Estimates from a network trained on simulations for possibly hypothetical materials (not first-principles results):

## IrCoCa3O6 in P-4
ML-HSE06 results
optical permittivity ε_opt: 4.72

## Ga2Au4Sc in I4/mmm
ML-r2SCAN results
formation energy per atom: -0.41 eV per atom

## Lu(0001)/KTaO3(110) junction
ML-r2SCAN+rVV10 results
remark: this method failed a lab check
ideal work of separation (W_sep): 2.52 J m⁻²

## Ba2Bi2O5(100)/Pd5B2(11-1) junction
ML-r2SCAN+rVV10 results
remark: this method failed a lab check
ideal work of separation (W_sep): 1.43 J m⁻²